None of the values below was calculated or measured; each is a machine-learned estimate of what the named method would yield. Some random noise has been added.

For one Hf atom in an interstitial position captured by a vacant Cd site in CdTe, estimated HSE06 gives the binding energy (separated minus paired, all defects neutral) as 3.6 eV.
As for one Cd atom in place of a host Ti atom and interstitial Ta side by side in SrTiO3, the neutral-pair binding energy (positive when the pair is more stable than its separate neutral parts) with estimated HSE06 comes out at 4.9 eV.
The binding energy (neutral pair relative to its separate neutral parts, positive if bound) for the 1NN complex of Sb occupying one S site with the Se_S substitutional defect in bulk 2H-WS2, according to estimated HSE06, is 0.2 eV.
[estimated HSE06] The pairwise binding energy for the first-neighbour pair formed by an interstitial Co atom and one Mo atom in an interstitial position in SnO (remark: all defects neutral) is 0.90 eV.
For monolayer MoTe2 with one Cu atom adsorbed on the sheet sitting right next to one O atom in place of a host Mo atom, the estimated HSE06 binding energy (drop in energy from two distant neutral defects to one neutral pair) is 1.47 eV.
Using estimated HSE06, we find that the pair binding energy (neutral charge states, negative if unbound) for the nearest-neighbour pair of F at a site normally held by C and a single Cd atom replacing Si in 3C-SiC is 3.9 eV.
As for Al at an interstitial site immediately neighbouring substitutional Nb on the Si site in β-Si3N4, the neutral-state binding energy with estimated HSE06 comes out at about 1.7 eV.
We report the estimated HSE06 neutral-pair binding energy (positive when the pair is more stable than its separate neutral parts) for N at a site normally held by Te as a nearest neighbour of substitutional H on the Te site in zinc-blende ZnTe as about 1.1 eV.
Here the pairing energy (isolated neutral defects minus neutral pair, positive if bound) for a complex of Fe occupying one Zn site and substitutional Te on the S site at nearest-neighbour separation in zinc-blende ZnS is given by estimated HSE06 as 1.24 eV.
The estimated HSE06 result for the pair binding energy (neutral charge states, negative if unbound) of a single F interstitial and F substituting for N on neighbouring sites in GaN (P63mc) is 4.45 eV.
The estimated HSE06 value of the defect-pair binding energy (all species neutral, positive for attraction) for Se occupying one As site adjacent to substitutional C on the Ga site in zinc-blende GaAs is 0.6 eV.
For a system consisting of the nearest-neighbour pair of S occupying one Se site and the Sb_Se substitutional defect in monolayer WSe2, the estimated HSE06 binding energy (neutral pair relative to its separate neutral parts, positive if bound) is 0.2 eV.
Modelling the V_In defect and one Sb atom in place of a host In atom side by side in zinc-blende InP with estimated HSE06, one finds that the pair binding energy (neutral charge states, negative if unbound) is 2.19 eV.
The entry for Ga at a site normally held by In with Ba on the In sublattice as its nearest neighbour in In2O3 (Ia-3) (remark: all defects neutral) records the estimated HSE06 defect-pair binding energy as about 0.2 eV.
With the estimated HSE06 functional, the pair dissociation energy (energy needed to split the neutral pair into isolated neutral defects) for the nearest-neighbour pair of one B atom in an interstitial position and a single Nb interstitial in ZrSiO4 works out to 0.99 eV.
Note on a complex of a single Te atom replacing O and interstitial Ti at nearest-neighbour separation in rutile TiO2: pair stabilization energy (energy saved by combining two neutral defects into a neutral complex) with estimated HSE06 is about -0.85 eV.
Going by estimated HSE06, the binding energy for the Sb vacancy paired with the Fe_i defect at nearest-neighbour distance in zinc-blende GaSb (remark: all defects neutral) should be 2.57 eV.
In estimated HSE06, the binding energy (drop in energy from two distant neutral defects to one neutral pair) associated with substitutional Ru on the Ti site next to a single Mo atom replacing Sr in SrTiO3 (I4/mcm) is 3.3 eV.
